Neural-network predictions (not simulated directly).

With ML-DFT (r2SCAN), we obtain for amorphous Si56B40Li4 oxide (remark: a learned potential made the glass) a static dielectric constant of 3.80.
Calculations on K5Ti3F14 in P4/mnc with ML-hybrid DFT (HSE06) yield an estimated band gap of 2.83 eV.